Output of a DFT surrogate (not simulated directly)

With ML-r²SCAN, we obtain for AuIn2La3Se8 in I-42d, No. 122 a VB1–VB2 splitting of 0.00 eV.

Calculations on BaMgAg2Te2F2 in P4mm with ML-r²SCAN yield a VB1–VB2 splitting of 0.01 eV.

With ML-r2SCAN+rVV10, we obtain for Ge8H8ClVO6 in P-1 a VB1–VB2 splitting of 0.13 eV.

Calculations on BaI2Li2O12 in P312, No. 149 with ML-r2SCAN+rVV10 yield a VB1–VB2 splitting of 0.01 eV.